Rough figures, taken from calculations and perturbed at random

monoclinic HfO2, S replacing an O atom next to Ta substituting for Hf; approximate HSE06 (remark: a level of S_O–Ta_Hf may be missing); +1/0 ionization level above the VBM 4.42 eV